ML-r2SCAN+rVV10 predicts that rhombohedral MoS₂(0001) grown on TaP(001) (remark: this method failed a lab check) has a work of separation of 2.3 J/m². ML-HSE06 gives CuHPO3 in P21/c an electronic permittivity of 2.9.